{"compound": "LaGa0.25Y0.75O3/Ba0.5Pb0.5Zr0.75Hf0.25O3 heterojunction, strained to BaSnO3 (001)", "method": "an ML model of a dielectric-dependent hybrid with spin–orbit coupling", "remark": "this method failed a lab check", "valence band lineup (LaGa0.25Y0.75O3 measured from Ba0.5Pb0.5Zr0.75Hf0.25O3) [eV]": -0.38}
{"compound": "KSbO3/PbHf0.25Ti0.75O3 heterojunction, strained to Sr0.5Ca0.5TiO3 (001)", "method": "an ML model of a dielectric-dependent hybrid with spin–orbit coupling", "remark": "this method failed a lab check", "valence band lineup (KSbO3 measured from PbHf0.25Ti0.75O3) [eV]": -1.73}
{"compound": "β-Al0.75In0.5Ga0.75O3/β-AlIn0.25Ga0.75O3 on β-Al0.25In0.5Ga1.25O3(010)", "method": "an ML model of a dielectric-dependent hybrid with spin–orbit coupling", "remark": "this method failed a lab check", "valence band lineup (β-Al0.75In0.5Ga0.75O3 measured from β-AlIn0.25Ga0.75O3) [eV]": 0.07}
{"compound": "BaTiO3/CaHf0.75Ti0.25O3 heterojunction, strained to KTaO3 (001)", "method": "an ML model of a dielectric-dependent hybrid with spin–orbit coupling", "remark": "this method failed a lab check", "valence band lineup (BaTiO3 measured from CaHf0.75Ti0.25O3) [eV]": 0.60}